Machine-learning estimates, not calculations

Q: What does surrogate r²SCAN+rVV10 give for the Ni(001)/WSi₂(110) interface (remark: this method has passed no lab check, and failed one on pairs that react)?
A: The work of separation is 4.7 J/m².

Q: What does surrogate r²SCAN+rVV10 give for cubic YH₂(111) grown on L10 MnPt(101)?
A: The work of separation is 2.2 J/m².

Task: estimate the surrogate r²SCAN+rVV10 result for Pm-3n V3Si(100) on P63/mmc Ti3Al(10-10).
Answer: work of separation 4.6 J/m²

Task: estimate the surrogate r²SCAN+rVV10 result for cubic ScS(100) grown on cubic ZrRh₃(100).
Answer: work of separation 2.9 J/m²

Q: What does surrogate r²SCAN+rVV10 give for cubic YH₂(110) grown on CrB-type NiB(111)?
A: The work of separation is 2.2 J/m².

Q: What does surrogate r²SCAN+rVV10 give for marcasite-type NiSb₂(101) grown on tetragonal PdS(101) (remark: this method failed a lab check: work of separation)?
A: The work of separation is 1.1 J/m².

Q: What does surrogate r²SCAN+rVV10 give for cubic VN(100) grown on cubic LaTe(100)?
A: The work of separation is 1.3 J/m².

Q: What does surrogate r²SCAN+rVV10 give for antiperovskite Ti₃InN(111) grown on rhombohedral Bi₂Te₂Se(0001) (remark: this method failed a lab check: work of separation)?
A: The work of separation is 1.6 J/m².

Task: estimate the surrogate r²SCAN+rVV10 result for rhombohedral AgScO₂(0001) grown on rhombohedral MgPSe₃(0001).
Answer: work of separation 0.9 J/m²

Q: What does surrogate r²SCAN+rVV10 give for Pm-3n V3Sb(110) on Im-3m Cr(110)?
A: The work of separation is 4.5 J/m².

Q: What does surrogate r²SCAN+rVV10 give for monoclinic Ni₃Sn₄(100) grown on monoclinic TaTe₂(201̄)?
A: The work of separation is 1.4 J/m².

Q: What does surrogate r²SCAN+rVV10 give for Pm-3n Nb3Sn(110) on P2/c ScNbO4(110) (remark: this method failed a lab check: work of separation)?
A: The work of separation is 2.1 J/m².

Q: What does surrogate r²SCAN+rVV10 give for tetragonal CuAl₂(110) grown on hexagonal NdGa₂(0001)?
A: The work of separation is 2.6 J/m².

Q: What does surrogate r²SCAN+rVV10 give for tetragonal Sn(100) grown on trigonal Zr₅Te₆(101̄1)?
A: The work of separation is 0.8 J/m².

Task: estimate the surrogate r²SCAN+rVV10 result for stannite Cu₂CdSnTe₄(101) grown on tetragonal YPO₄(100).
Answer: work of separation 0.4 J/m²

Task: estimate the surrogate r²SCAN+rVV10 result for hexagonal Re(101̄0) grown on orthorhombic Ta₅B₆(010).
Answer: work of separation 6.5 J/m²

Q: What does surrogate r²SCAN+rVV10 give for cubic VH₂(111) grown on cubic YZn(111)?
A: The work of separation is 2.1 J/m².

Q: What does surrogate r²SCAN+rVV10 give for hexagonal Nb₅N₆(0001) grown on fcc Cu(100)?
A: The work of separation is 2.2 J/m².

Task: estimate the surrogate r²SCAN+rVV10 result for orthorhombic Na₂PtO₂(011) grown on tetragonal SnO₂(110).
Answer: work of separation 1 J/m²

Q: What does surrogate r²SCAN+rVV10 give for Al3Sc(111) on BaSO4(100) (baryte structure) (remark: this method failed a lab check: a work of adhesion's change between two substrates)?
A: The work of separation is 0.7 J/m².

Task: estimate the surrogate r²SCAN+rVV10 result for the Li(110)/Y₂SiO₅(1̄11) interface (remark: this method failed a lab check: a work of adhesion's change between two substrates).
Answer: work of separation 1.2 J/m²

Task: estimate the surrogate r²SCAN+rVV10 result for monoclinic CoGe(001) grown on fcc Cu(111).
Answer: work of separation 2.9 J/m²

Q: What does surrogate r²SCAN+rVV10 give for hexagonal HfB₂(0001) grown on tetragonal Nb₄O₅(100)?
A: The work of separation is 4 J/m².

Task: estimate the surrogate r²SCAN+rVV10 result for orthorhombic SrRuO₃(100) grown on rhombohedral MnTiO₃(011̄2) (remark: this method failed a lab check: work of separation).
Answer: work of separation 1.6 J/m²